Machine-learning estimates, not calculations

ML-predicted r²SCAN+rVV10 gives PrNbO₄(22-1) [C2/c] on top of SmSI(0001) [R-3m] a W_sep of 0.44 J/m².
ML-predicted r²SCAN+rVV10 gives ZrTe₃(001) [P2₁/m] on top of TiB(101) [Pnma] a W_sep of 2.77 J/m².
ML-predicted r²SCAN+rVV10 gives P-62m TaN(10-10) on I4/mmm KAgO(110) (remark: this method failed a lab check: work of separation) a W_sep of 3.15 J/m².
ML-predicted r²SCAN+rVV10 gives P63/mmc Ru(0001) on Pnma GeS(100) (remark: this method failed a lab check: work of separation) a W_sep of 2.17 J/m².
ML-predicted r²SCAN+rVV10 gives Fm-3m ThN(100) on Fd-3m LaRh2(100) a W_sep of 2.78 J/m².
ML-predicted r²SCAN+rVV10 gives NiAl(110) on a MoB(112) substrate (remark: this method has passed no lab check, and failed one on pairs that react) a W_sep of 3.49 J/m².
ML-predicted r²SCAN+rVV10 gives YZn(111) [Pm-3m] on top of LaPt₂(111) [Fd-3m] a W_sep of 2.68 J/m².
ML-predicted r²SCAN+rVV10 predicts that Zr₅Si₃(10-11) [P6₃/mcm] on top of SnSe(100) [Pnma] (remark: this method failed a lab check: work of separation) has a W_sep of 1.93 J/m².
ML-predicted r²SCAN+rVV10 predicts that Cu3Au(111) on NbSi2(0001) (C40 structure) (remark: this method has passed no lab check, and failed one on pairs that react) has a W_sep of 3.23 J/m².
ML-predicted r²SCAN+rVV10 predicts that Fm-3m DyH2(111) on P63/mmc Sc2O2S(0001) (remark: this method failed a lab check: work of separation) has a W_sep of 1.7 J/m².
ML-predicted r²SCAN+rVV10 predicts that Au(110) [Fm-3m] on top of VB(111) [Cmcm] has a W_sep of 2.84 J/m².
ML-predicted r²SCAN+rVV10 gives Si(100) [Fd-3m] on top of LaCuOS(001) [P4/nmm] a W_sep of 2.31 J/m².
ML-predicted r²SCAN+rVV10 predicts that MnIr(101) [P4/mmm] on top of Mo₂C(010) [Pbcn] has a W_sep of 4.26 J/m².
ML-predicted r²SCAN+rVV10 gives C2/m Sr2Ru3O10(100) on F-43m GaN(111)A (remark: this method failed a lab check: work of separation) a W_sep of 2.03 J/m².
ML-predicted r²SCAN+rVV10 gives Nb(110) [Im-3m] on top of Ni₂Si(101) [Pnma] a W_sep of 4.54 J/m².
ML-predicted r²SCAN+rVV10 predicts that ZrAl₃(001) [I4/mmm] on top of Ba₂OTe(001) [P4/nmm] (remark: this method failed a lab check: work of separation) has a W_sep of 0.45 J/m².
ML-predicted r²SCAN+rVV10 gives MnPd(110) [P4/mmm] on top of Cu(110) [Fm-3m] a W_sep of 2.9 J/m².
ML-predicted r²SCAN+rVV10 gives Pm-3m PdCu3(100) on Pmc21 AlGaN2(100) [wurtzite (11-20)] (remark: this method failed a lab check: work of separation) a W_sep of 2.09 J/m².
ML-predicted r²SCAN+rVV10 predicts that YB₂(11-20) [P6/mmm] on top of PbZrO₃(001) [Pbam] (remark: this method failed a lab check: work of separation) has a W_sep of 1.63 J/m².
ML-predicted r²SCAN+rVV10 gives P63/mmc Ta3AlC2(0001) on R-3m Ba3P2O8(0001) (remark: this method failed a lab check: work of separation) a W_sep of 0.37 J/m².
ML-predicted r²SCAN+rVV10 gives Sr(001) on a ZrN(001) substrate (remark: this method has passed no lab check, and failed one on pairs that react) a W_sep of 0.93 J/m².
ML-predicted r²SCAN+rVV10 predicts that PdAs₂(110) [Pa-3] on top of Zr₃AlN(001) [Cmcm] has a W_sep of 2.95 J/m².
ML-predicted r²SCAN+rVV10 predicts that LaRu₂(111) [Fd-3m] on top of K₂Se(111) [Fm-3m] (remark: this method failed a lab check: work of separation) has a W_sep of 0.98 J/m².
ML-predicted r²SCAN+rVV10 gives Pt₃Ge(101) [I4/mcm] on top of MoO₂(010) [P2₁/c] a W_sep of 1.62 J/m².
ML-predicted r²SCAN+rVV10 predicts that YB₁₂(110) [Fm-3m] on top of RbH(110) [Fm-3m] (remark: this method failed a lab check: work of separation) has a W_sep of 1.13 J/m².
ML-predicted r²SCAN+rVV10 gives TmN(100) [Fm-3m] on top of MgTe₂(110) [Pa-3] a W_sep of 0.76 J/m².
ML-predicted r²SCAN+rVV10 predicts that Zn(0001) on a zinc blende-structured SiC(110) substrate (remark: this method failed its lab check) has a W_sep of 1.94 J/m².
ML-predicted r²SCAN+rVV10 gives Cmc21 MoP2(021) on Fm-3m MgO(100) (remark: this method failed a lab check: work of separation) a W_sep of 0.52 J/m².
ML-predicted r²SCAN+rVV10 predicts that AlP(100) [F-43m] on top of Y₃TaO₇(010) [C222₁] has a W_sep of 1.63 J/m².
ML-predicted r²SCAN+rVV10 gives Fddd TiSi2(111) on Pna21 ZnCl2(100) (remark: this method failed a lab check: work of separation) a W_sep of 0.61 J/m².
ML-predicted r²SCAN+rVV10 predicts that In₂O₃(100) [Ia-3] on top of MgCN₂(01-12) [R-3m] has a W_sep of 0.92 J/m².
ML-predicted r²SCAN+rVV10 predicts that P-3m1 Zr5Te6(11-20) on P-3m1 Ni2In3(01-11) has a W_sep of 1.58 J/m².